Surrogate-model predictions

When a complex of lutetium in place of one hafnium atom and a Na_i interstitial in monoclinic HfO2 is calculated with ML-predicted HSE06, the binding energy of the -1 complex is 0.19 eV.